formula & symmetry & system & theory & remark & result \\
\hline
Ca$_{3}$Mg$_{4}$SiRu$_{4}$ & P1, triclinic & (001)-oriented surface & ML-r2SCAN & - & γ$_{surf}$ 0.74 J m-2 \\
a-Sr$_{36}$Si$_{28}$Se$_{36}$ & - & - & ML-r2SCAN+rVV10 & a learned potential made the glass & energy of formation from the elements -1.21 eV atom⁻¹ \\
amorphous 75SiO$_{2}$·20.8MgO·4.2Al$_{2}$O$_{3}$ & - & - & ML-HSE06 & a learned potential made the glass & estimated E$_{gap}$ (incl. tail states) 5.64 eV \\
Be$_{4}$MoNb & P$\bar{3}$m1, trigonal & - & ML-r2SCAN & - & estimated band gap E$_{g}$ 0.00 eV \\